ML estimates for materials that may not exist

Q: What does ML-r2SCAN+U give for Ga2CuNi3O7 (R-3m)?
A: The modulus of rigidity is 73 GPa.

Task: estimate the ML-r2SCAN result for monoclinic Ba10GeBi2Sb2Cl2O21 (P2/c) (at 300 K).
Answer: lattice thermal conductivity κ_pure of isotopically pure material 0.86 W/m·K

Task: estimate the ML-r2SCAN result for monoclinic NaLiScF5 (C2/c).
Answer: static dielectric constant 7.4

Q: What does ML-r2SCAN give for Ca6ThMg4CoPt14 (R-3m)?
A: The bulk modulus B_0 is 120 GPa.